Approximate values: calculated results with some random noise added.

With approximate r²SCAN, the GB segregation energy E_seg per defect for a Σ19(331) grain boundary in Cu with B in hole 1 and H in hole 2 is about -0.14 eV.
The approximate HSE06 (Ansatz, on a learned potential's structure, coarse mesh) value of the GB segregation energy E_seg per defect for the tungsten Σ5(100) twist boundary with interstitial nitrogen at site 2 is -3.3 eV.
Evaluating the GB segregation energy E_seg per defect for a (11-24) grain boundary in Ru with N in hole 2 with approximate r²SCAN gives -1.7 eV.
Approximate r2SCAN (Ansatz, relaxing) predicts the GB segregation energy E_seg per defect for a Σ13(134) grain boundary in Cu with S in hole 1 to be about -0.9 eV.
The approximate r2SCAN (VASP, on a learned potential's structure, coarse mesh) data give the GB segregation energy E_seg per defect for the B-segregated Σ13(320) molybdenum grain boundary (interstitial position 1) as about -3.64 eV.
Evaluating the GB segregation energy E_seg per defect for the Σ5(100) twist GB of Cu with its roomy lattice site vacant with approximate r²SCAN gives about -0.6 eV.
The GB segregation energy E_seg per defect for a (10-13) grain boundary in Ru with interstitial S at site 1, according to approximate LDA (Quantum ESPRESSO, on a learned potential's structure), is -1.0 eV.
[approximate r²SCAN] The GB segregation energy E_seg per defect for Ru (10-11) GB with F_i (site 1) + Si_Ru (tight site) is -1.39 eV.
Applied to the Rh Σ7(123) GB with interstitial O at site 2, approximate r2SCAN (Ansatz, on a learned potential's structure, mesh ang: 32) gives the GB segregation energy E_seg per defect as about -1.01 eV.
System: a Σ11(113) grain boundary in Rh with P for its roomy atom; functional: approximate LDA (VASP, on a learned potential's structure, mesh ang: 32); GB segregation energy E_seg per defect: about -0.83 eV.
In approximate r2SCAN (Ansatz, on a learned potential's structure, coarse mesh), the GB segregation energy E_seg per defect associated with a Σ5(310) GB in Rh with interstitial B at site 1 is -1.2 eV.
For a (20-21) GB in Ru with S occupying interstitial site 1 and N substituting for Ru at the expanded site, we find the approximate r2SCAN (Ansatz, on a learned potential's structure, mesh ang: 32) GB segregation energy E_seg per defect to be -1.1 eV.
The approximate r²SCAN GB segregation energy E_seg per defect for a Σ = 17 (530) CSL boundary in copper whose large-volume site is occupied by a substitutional sulfur impurity is about -0.8 eV.
Using approximate r2SCAN (Ansatz, on a learned potential's structure, grain ang: 20, mesh ang: 45, relaxed ang: 14), we find that the GB segregation energy E_seg per defect for the Σ5(310) boundary of molybdenum with its compressed atomic site left vacant is -3.3 eV.
